Output of a DFT surrogate for known or invented materials (not first-principles results).

Crystal  Space group  Case  Method  Remark  Result
Hf5Se8  I4_1md, #109  -  ML-r2SCAN+rVV10  -  shear modulus 39.8 GPa
Ba2PrV3O11  P2_1/c, #14  migration of the vanadium vacancy, ion charge: 2, path: the easiest  ML-r2SCAN on a learned potential's paths  -  migration barrier 1.77 eV
amorphous silicon lanthanum oxynitride (Si0.68La0.32O1.408N0.288)  -  -  ML-r2SCAN with HSE06's shift  a learned potential made the glass; this method failed a lab check  predicted Tauc gap 5.28 eV
Ti6NiRh8Au  P4mm, #99  -  ML-r2SCAN meta-GGA  -  formation energy -0.74 eV per atom